Formula	Symmetry	Method	Bulk modulus B [GPa]
KPt5	P6/mmm	ML-r2SCAN	164